Estimated by a model fitted to DFT

With ML-predicted r²SCAN+rVV10, we obtain for monoclinic ZrO₂(110) deposited on tetragonal BaS₃(100) an ideal work of separation (W_sep) of 0.61 J/m2.